Machine-learning estimates, not calculations

ML-estimated HSE06 hybrid DFT run on alpha-quartz silicon dioxide (#154), boron substitutional on silicon complexed with an yttrium substitutional on silicon finished: binding energy of the complex (B_Si¹⁻ + Y_Si¹⁻ ⇌ (B_Si–Y_Si)²⁻, > 0 is attractive) = -0.58 eV
surrogate r2SCAN meta-GGA run on fluorite-type cobalt disilicide, vacancy-assisted diffusion of substitutional lutetium on silicon sites finished: migration barrier = 2.33 eV